According to ML-r²SCAN+rVV10, KLuMg$_{6}$S$_{8}$ in P$\bar{1}$ (T = 300 K) has a lattice contribution to thermal conductivity in the isotopically pure limit of 3.8 W/(m K).

At the ML-r²SCAN+rVV10 level, Pm-3m CuAu3(110) on Fd-3m Ge(100) (remark: this method failed a lab check) shows a W$_{sep}$ of 2.25 J/m2.